None of the values below was calculated or measured; each is a machine-learned estimate of what the named method would yield. Some random noise has been added.

Note on the SbBe3V complex in diamond cubic Si (Fd-3m): vacancy-dopant cluster binding energy (amount by which the neutral cluster lies below all its isolated neutral parts) with ML-estimated hybrid DFT (HSE06) is 6.5 eV.
For the Cd(Si)-Nb(Ge) associate in zinc-blende SiGe (ordered alloy structure), the ML-estimated hybrid DFT (HSE06) binding energy (positive if they attract) (between neutral defects) is 1.10 eV.
In the case of the complex formed when one fluorine atom in an interstitial position joins the Si2V complex in Ge (germanium) (remark: all defects neutral), the stepwise interstitial binding energy from ML-estimated hybrid DFT (HSE06) is about 2.4 eV.
In this work, the pairing energy for neutral pair from neutral constituents (positive if bound) for a N–vacancy defect pair (N_i–V_Ge) in zincblende SiGe (compositionally ordered alloy) at the ML-estimated hybrid DFT (HSE06) level is 3.0 eV.
Next is the defect in Si made by adding zinc at an interstitial site to a complex of one vacancy and one Ga on adjoining lattice sites, where ML-estimated hybrid DFT (HSE06) puts the sequential binding energy (energy with which the preformed neutral cluster holds one further neutral interstitial) at 4.73 eV.
The ML-estimated hybrid DFT (HSE06) functional places the cluster binding energy (isolated neutral vacancy and dopants minus the neutral cluster) for the dopant-decorated vacancy SeSi3V in diamond-cubic Ge (Fd-3m) at 1.7 eV.
For the oxygen interstitial attached to a vacant site bordered by one S in substitutional positions in diamond-cubic Ge (remark: all defects neutral), the ML-estimated hybrid DFT (HSE06) binding energy of the added interstitial is about 2.03 eV.
Based on ML-estimated hybrid DFT (HSE06), the E_bind (neutral pair from neutral constituents, energy released on pairing) for Al on Ge's site next to interstitial vanadium in zinc-blende SiGe (F-43m, an ordered alloy) is estimated at 1.7 eV.
Note that the ML-estimated hybrid DFT (HSE06) binding energy E$_b$ for neutral pair from neutral constituents (energy released on pairing) for interstitial Fe next to a substitutional Y dopant in diamond-cubic Ge is 1.6 eV.
ML-estimated hybrid DFT (HSE06) puts the pair binding energy (neutral pair from neutral constituents, positive = bound) for a substitutional Mo atom complexed with a substitutional Sr atom (MoSi–SrSi) in Si at about 2.6 eV.
When Be on Ge's site next to Ca on Ge's site in zinc-blende SiGe (F-43m, an ordered alloy) is treated with ML-estimated hybrid DFT (HSE06), the association energy for neutral defects (positive = bound) is 1.0 eV.
We consider a cluster of three Mg substituted next to a vacancy in diamond-cubic germanium with an interstitial nickel atom attached (remark: all defects neutral), for which the ML-estimated hybrid DFT (HSE06) incremental interstitial binding energy is 1.3 eV.
Next is Ag_{i}–Cr_{i} in α-germanium, where ML-estimated hybrid DFT (HSE06) puts the pair binding energy (energy cost of separating the pair) for neutral pair from neutral constituents at 0.5 eV.
Based on ML-estimated hybrid DFT (HSE06), the binding energy E$_{b}$ (> 0 is attractive) for neutral defects for scandium at an interstitial site adjacent to palladium at an interstitial site (Sc$_{\mathrm{i}}$–Pd$_{\mathrm{i}}$) in zinc-blende SiGe (F-43m, ordered alloy) is estimated at about 1.1 eV.
In the ML-estimated hybrid DFT (HSE06) description of Ta on Ge's site next to interstitial Ru in zinc-blende SiGe (F-43m, an ordered alloy), the binding energy (positive if they attract) (between neutral defects) is about 1.72 eV.
For the binding energy (positive means attraction) for neutral defects for the ($\mathrm{Ga_{Si}}$ + $\mathrm{Sc_{i}}$) complex in zinc-blende SiGe (F$\bar{4}$3m, No. 216, ordered alloy phase), the ML-estimated hybrid DFT (HSE06) value is 1.9 eV.
The ML-estimated hybrid DFT (HSE06) number for the E_b (neutral pair from neutral constituents, positive means attraction) of the W_Ge-H_Ge complex in α-germanium is 2.0 eV.
